Estimates, from a fitted model

Hint: CaRu2Ge2 has an ML-estimated stiffness coefficient C11 of 173 gigapascals.